* Y$_{4}$P$_{3}$Te (P6$_{3}$/mmc): ML-r2SCAN+rVV10 rigidity modulus 58 GPa
* Ga5Ti10N18 (C2/m): ML-DFT-r2SCAN rigidity modulus 132 GPa
* Li2BaTiO4 (I-42m): ML-DFT-r2SCAN rigidity modulus 36 GPa
* YMgBi2 (P4/nmm): ML-r2SCAN+rVV10 rigidity modulus 25 GPa